Machine-learning estimates, not calculations

rhombohedral NaRhO₂(0001) with a cubic LaZn(111) overlayer | ML-predicted r2SCAN+rVV10 (remark: this method failed a lab check: work of separation) | work of separation 1.77 J/m²
TiAl3-type NbGa₃(001) with a body-centered cubic K(111) overlayer | ML-predicted r2SCAN+rVV10 | work of separation 1.11 J/m²
B2 TbZn(110) with an orthorhombic Ni₃B(010) overlayer | ML-predicted r2SCAN+rVV10 | work of separation 3.8 J/m²
body-centered cubic V(100) with a tetragonal Fe₂B(211) overlayer | ML-predicted r2SCAN+rVV10 | work of separation 4.81 J/m²
face-centered cubic Pd(111) with a hexagonal Pt₂B(0001) overlayer | ML-predicted r2SCAN+rVV10 | work of separation 3.64 J/m²
monoclinic As₂Te₃(001) with a rhombohedral SrSn₂As₂(0001) overlayer | ML-predicted r2SCAN+rVV10 (remark: this method failed a lab check: work of separation) | work of separation 0.4 J/m²
NbC(110) with a Ni(001) overlayer | ML-predicted r2SCAN+rVV10 (remark: this method has passed no lab check, and failed one on pairs that react) | work of separation 4.49 J/m²
YVO₄(100) with a Sb(0001) overlayer | ML-predicted r2SCAN+rVV10 (remark: this method failed a lab check: a work of adhesion's change between two substrates) | work of separation 0.36 J/m²
Fddd Ag2SO4(001) on Pna21 MgGeN2(010) | ML-predicted r2SCAN+rVV10 | work of separation 1.22 J/m²
Cu₂O(111) with a Ru(0001) overlayer | ML-predicted r2SCAN+rVV10 (remark: this method failed a lab check: a work of adhesion's change between two substrates) | work of separation 2.41 J/m²
trigonal SiO₂(01-11) with an α-Ta(100) overlayer | ML-predicted r2SCAN+rVV10 (remark: this method failed a lab check: work of separation) | work of separation 2.77 J/m²
monoclinic ScTaO₄(010) with a zircon-type TaBO₄(110) overlayer | ML-predicted r2SCAN+rVV10 | work of separation 1.33 J/m²
Sr-terminated SrVO₃(001) with a Ti(0001) overlayer | ML-predicted r2SCAN+rVV10 (remark: this method has passed no lab check, and failed one on pairs that react) | work of separation 1.77 J/m²
P63/mmc NbSe2(0001) on P63/mmc Ta3AlC2(0001) | ML-predicted r2SCAN+rVV10 | work of separation 2.37 J/m²
hexagonal ZrB₂(10-11) with a C11b TaNi₂(112) overlayer | ML-predicted r2SCAN+rVV10 | work of separation 4.58 J/m²
Im-3m Li(100) on I4/mmm MoSi2(001) | ML-predicted r2SCAN+rVV10 | work of separation 2.1 J/m²
cubic YMg(100) with a D0a Cu₃Al(100) overlayer | ML-predicted r2SCAN+rVV10 | work of separation 2.49 J/m²
ZrC(110) with a Ti(0001) overlayer | ML-predicted r2SCAN+rVV10 (remark: this method has passed no lab check, and failed one on pairs that react) | work of separation 4.89 J/m²
high-temperature BaSiO₃(001) with a TiSi₂(010) (Cmcm) overlayer | ML-predicted r2SCAN+rVV10 (remark: this method failed a lab check: work of separation) | work of separation 1.01 J/m²
orthorhombic LaInO₃(110) with a cubic BaNbO₃(111) overlayer | ML-predicted r2SCAN+rVV10 (remark: this method failed a lab check: work of separation) | work of separation 3.14 J/m²
trigonal TiS₂(0001) with a D019 Ti₃Al(10-10) overlayer | ML-predicted r2SCAN+rVV10 (remark: this method failed a lab check: work of separation) | work of separation 3.02 J/m²
Pm-3m NdHg(111) on Pm-3m AuZn(110) | ML-predicted r2SCAN+rVV10 | work of separation 1.98 J/m²
CuAu(101) on Al-ended Ti2AlN(0001) (211 MAX structure) | ML-predicted r2SCAN+rVV10 (remark: this method has passed no lab check, and failed one on pairs that react) | work of separation 3.06 J/m²
cubic Sc₄C₃(110) with a cubic CoAl(110) overlayer | ML-predicted r2SCAN+rVV10 (remark: this method failed a lab check: work of separation) | work of separation 2.49 J/m²